Estimates, from a fitted model

For each compound: ML-estimated band gap [electron volts]; ML-estimated high-frequency dielectric constant
HoSeO₃F = 4.88 3.12
Si₀.₄Ge₀.₆P₃O₉ = 6.95 2.52
ScYTb₄S₉ = 1.88 7.0
K₂HgSi₂Se₆ = 2.34 5.2
Zn₆N₇ = 1.70 7.2
CaFeTeO = 1.63 6.3
AgLiIn2S4 = 2.44 5.0
DyKSe₂ = 3.09 5.0